Rough figures, taken from calculations and perturbed at random.

Method: approximate r2SCAN+rVV10 with HSE06 band edges; property: conduction offset (film less substrate); structure: the cubic AlAs(100)/stannite Cu2CdSnTe4(001) interface; value: 1.37 eV.
The short answer is that the approximate DFT (r2SCAN) solute-vacancy binding energy (positive if they attract) for the Sn–vacancy pair moving on the Ag sublattice in elemental silver is 0.2 eV.
The table lists the approximate DFT (r2SCAN) transition level above valence band (+1/0) for the Ge_Si-Fe_i complex in elemental silicon as 0.5 eV.
Result for the MoTe2/GeH vdW heterojunction, approximate r2SCAN+rVV10 with HSE06 band edges level, electron barrier from the lower sheet into the upper: about -0.01 eV.
Question: For interstitial F (F_i) diffusion in magnesia (singly negative), what is the migration barrier (in all three dimensions) in approximate DFT (r2SCAN)? Answer: about 0.50 eV.
Within approximate DFT (r2SCAN), the segregation energy (from the interior of Si0.75Ge0.25) for substitutional C on Ge or Si sites at the Si/Si0.75Ge0.25(001) heterointerface (0.41·10¹⁴ at./cm²) (remark: the alloy is an ordered stand-in) comes to -0.1 eV.
Question: For Sb(0001) in contact with ZrO2(001) (tetragonal zirconia structure), what is the electron barrier in approximate r2SCAN+rVV10 with HSE06 band edges? Answer: 1.11 eV.
The approximate DFT (r2SCAN) functional places the solute-vacancy binding energy (positive if they attract) for the Mo–vacancy pair moving on the Rh sublattice in metallic rhodium at -0.05 eV.
Result for a (21-30) grain boundary in Ru with O in hole 1, approximate HSE06 (Ansatz, on a learned potential's structure, coarse mesh) level, segregation energy per defect: about -2.1 eV.
The binding energy (positive if they attract) (C_O(0) + In_Ga(0) → C_O–In_Ga(0)) for C on O's site next to In on Ga's site in β-Ga2O3 (C2/m), according to approximate DFT (r2SCAN), is -0.11 eV.
In the case of the Al_Y-N_O complex in C-type yttrium(III) oxide, the transition level above valence band (+2/0) from approximate DFT (r2SCAN) is about 1.59 eV.
